Lu15W8MoO48 (space group P1, #1) by ML-GGA-PBEsol -> shear modulus 78 GPa
amorphous SiZrCaON (33.6 at.% Si, 3.1 at.% Zr, 1.5 at.% Ca, 35.9 at.% O and 26 at.% N) by ML-r2SCAN with HSE06's shift (remark: a learned potential made the glass; this method failed a lab check) -> estimated Tauc gap 4.1 eV
Ti3RhPtIn3 (space group R-3m, #166) by ML-r²SCAN -> estimated band gap 0.0 eV
a-HfSiO4 with a crystalline Ta metal gate by ML-r²SCAN (remark: a learned potential made the glass) -> unrelaxed work of separation 2.6 J/m²
Sr3MgU2N6 (space group C2/m, #12) by ML-HSE -> estimated band gap 2.0 eV
1L-h-BN supported on NbN(100) by ML-r2SCAN+rVV10 with HSE06 band edges (remark: this method failed a lab check) -> electron barrier 1.3 eV
Ni(111) bonded to PbF2(111) by ML-r2SCAN+rVV10 with HSE06 band edges -> electron barrier 2.4 eV
amorphous bismuth tantalum silicon lanthanum oxide (Bi0.42Ta0.38Si0.11La0.09O1.935) by ML-r²SCAN (remark: a learned potential made the glass) -> static dielectric constant 22